# Surrogate-model predictions for materials that may not exist

1. bilayer PdO2: ML-r2SCAN+rVV10 (remark: this method failed a lab check) work of separation 0.384 J/m²
2. CuMgBeAlS4 [P21/c], Al vacancy: ML-DFT-HSE06 (remark: further charges may be stable) transition level above valence band (0/-1) 0.95 eV
3. HfN(110)/Fe(110) interface: ML-r2SCAN+rVV10 (remark: this method failed a lab check) work of separation 3.88 J/m²
4. Sc4CoTe [Pnma]: ML-r2SCAN+rVV10 formation energy -0.57 eV/atom
5. FrFeAs2O7 [P21/c, No. 14], (001) facet, from the bulk band edges: ML-DFT-HSE06 ionization potential 8.26 eV
6. Zn2CdSeS2 [Cmc21, No. 36], (110) facet: ML-r2SCAN+rVV10 surface energy 0.52 J/m2
7. monoclinic HfO2(11-1) deposited on Sr2TiO4(001): ML-r2SCAN+rVV10 with HSE06 band edges valence offset (film less substrate) -0.24 eV
8. VNi2/GaSb(100) interface: ML-r2SCAN with HSE06 band edges (remark: this method failed a lab check) electron barrier 0.42 eV
9. NiBi3Te2 [I4/mcm, No. 140], (310) facet: ML-r2SCAN+rVV10 surface energy 0.37 J/m2
10. La3Pd4Ga4 [I-43m, No. 217], (211) facet: ML-DFT-r2SCAN adsorption energy of NH3 by r2SCAN -1.03 eV
11. Bi(0001) on Pt2Si(101) (ThH2 structure): ML-r2SCAN+rVV10 (remark: this method failed a lab check) work of separation 1.23 J/m²
12. interface of MgSe with InAs, pseudomorphic on GaSb(001): ML-HSE06 with spin–orbit coupling (remark: this method failed a lab check) electron barrier from the first layer into the second -1.33 eV
13. CdAu2SnS4 [P-42c, No. 112]: ML-DFT-r2SCAN estimated band gap 1.61 eV
14. Nb(110)/InTaO4(010): ML-r2SCAN+rVV10 with HSE06 band edges (remark: this method failed a lab check) electron barrier 1.01 eV
15. Zn12GaMg3Sb8Ir10 [P21]: ML-r2SCAN+rVV10 formation energy -0.30 eV/atom
16. body-centered tetragonal indium metal, dilute-limit Pd incorporation: ML-DFT-r2SCAN heat of solution from its element -0.47 eV
17. Te7PtS9O15 [Pm, No. 6], (001) facet, from the bulk band edges: ML-r2SCAN+rVV10 ionization potential 5.93 eV
18. TaC(100)/single-layer MoSSe (S side down) junction: ML-r2SCAN+rVV10 unrelaxed work of separation 0.82 J/m²
19. Zr3Al3C5(0001)/CaMg2As2(0001), lattice match 2: ML-r2SCAN+rVV10 with HSE06 band edges (remark: this method failed a lab check) electron barrier 0.54 eV
20. PbZr0.5Ti0.5O3/BiAlO3 on NaSbO3(001): an ML model of a dielectric-dependent hybrid with spin–orbit coupling (remark: this method failed a lab check) hole barrier from the first layer into the second 0.48 eV
21. TaH17C3BrF12 [R3, No. 146]: ML-r2SCAN+rVV10 electron effective mass 44 m_e
22. HfCoRu2C [P4/mmm], (110) surface: ML-DFT-PBEsol work function 4.41 eV
23. amorphous Al55Si32P13 oxide: ML-r2SCAN+rVV10 (remark: a learned potential made the glass) Young's modulus 91 GPa
24. MgP4Te [Pmn21, No. 31]: ML-r2SCAN+rVV10 (remark: without LO-TO splitting) highest zone-center phonon 490 cm-1